Surrogate-model predictions

Within estimated HSE06, Zn on Ti's site next to interstitial K in anatase TiO2 (I41/amd) (remark: shallow levels aren't counted) is found to have a double donor level (+2/+1) below Ec of 3.03 eV.
Within ML-predicted HSE06, the sulfur–yttrium complex (SO–YHf) in m-hafnium dioxide (remark: shallow levels aren't counted) is found to have a double acceptor level (−1/−2) below Ec of 0.02 eV.
The copper–rhenium complex (CuMo–ReMo) in 2H-molybdenum(IV) sulfide (#194) was studied in ML-HSE06 (remark: shallow levels aren't counted), where its acceptor level (0/−1) below Ec equals 1.12 eV.
The aluminum–zinc complex (AlC–ZnC) in carbon (#227) was studied in estimated HSE06 (remark: shallow levels aren't counted), where its double donor level (+2/+1) below Ec equals 5.05 eV.